Approximate values from a learned model for possibly hypothetical materials

ML-r2SCAN+rVV10 run on PdFe8Zn11Ge4 (No. 1) finished: shear modulus μ = 47.6 GPa
ML-r2SCAN+rVV10 run on GeSi5 (No. 164) finished: shear modulus μ = 66 GPa